# Learned estimates of DFT results for possibly hypothetical materials

- Tl-doped Ta at 900 K: ML-r2SCAN free energy of solute segregation to grain boundaries -0.50 eV
- Sr-doped Mo at 600 K: ML-r2SCAN free energy of solute segregation to grain boundaries -2.24 eV
- Sn-doped Cu at 850 K: ML-r2SCAN free energy of solute segregation to grain boundaries -0.60 eV
- Bi-doped Ni at 500 K: ML-r2SCAN free energy of solute segregation to grain boundaries -1.16 eV
- Mg-doped Ni at 550 K: ML-r2SCAN free energy of solute segregation to grain boundaries -0.58 eV
- Sn-doped W at 750 K: ML-r2SCAN free energy of solute segregation to grain boundaries -1.53 eV
- V-doped Ru at 850 K: ML-r2SCAN free energy of solute segregation to grain boundaries -0.18 eV
- K-doped Pd at 750 K: ML-r2SCAN free energy of solute segregation to grain boundaries -0.93 eV